Surrogate-model predictions

Crystal; Case; Method; Kinetic barrier to long-range diffusion [eV]
hafnon, HfSiO4; mobile interstitial Mo in charge state +6; ML-r2SCAN; 1.38